# Machine-learning estimates (not simulated directly)

When Co1 La3 O6 (Ia-3) is calculated with ML-DD-RSH-CAM with spin-orbit coupling, the estimated band gap is 3.81 eV.
We ran ML-r2SCAN on Pd4 Sc3 (R-3) and found that its bulk modulus is 123 GPa.
When Na15V2In3S18 (Fddd) is calculated with ML-HSE06, the estimated band gap is 2.00 eV.
We ran ML-HSE06 on Ag1 Cs2 Nb1 Se4 (Fddd) and found that its electronic permittivity is 4.26.
We ran ML-r2SCAN on a neutral vacancy on the nitrogen sublattice (V_N) in Al1 Mg3 N8 Tb4 (P6_3/mmc) (nitrogen-rich environment) and found that its formation energy is -0.55 eV.
We ran ML-HSE06 on Ge1 Sb4 Sn2 Zn1 (P222_1) and found that its estimated band gap is 0.39 eV.
When europium substituting for barium (Eu_Ba) in Ba2 Se4 Ti1 (Pnma) (at the chemical potential limit most favorable to the defect) is calculated with ML-r²SCAN+rVV10 with HSE06 band edges (remark: further charges may be stable), the formation energy with Fermi level in mid gap is 0.15 eV.
We ran ML-r2SCAN on ErLa2O4Cl (P4/mmm) and found that its bulk modulus is 91 GPa.
We ran ML-r2SCAN on Al6Cd2HgSe3S9 (Pc) and found that its hole mass is 3.10 m_e.
We ran ML-r2SCAN on Zn5VN5 (Pbcm) and found that its formation energy is -0.30 eV per atom.
When the (10-11) facet of As2 Mo3 O12 (R-3) (from the bulk band edges) is calculated with ML-HSE06, the ionization energy is 8.60 eV.
We ran ML-r²SCAN+rVV10 on Ga0.16Ge0.43Te0.41 glass (remark: a learned potential made the glass) and found that its Young's modulus is 40.4 GPa.